Estimates, from a fitted model

# ML-estimated elastic constant C13 [gigapascals]; ML-estimated volume modulus [GPa]
Rb3BeF5 (rubidium beryllium fluoride) (No. 130): 17 26.4
TbRh2Sn intermetallic: 120 147
Hf0.97Nb0.03B1.97: 130 260
iron(II) hydride: 72 117
Mg0.94Mn0.06O2H2 (No. 164): 10 41.9
Zn0.2Be0.8 intermetallic: 26 107
As3H12Na3S19Zn4: 15 19.7
Mg0.9Mn0.1 intermetallic: 25 42.0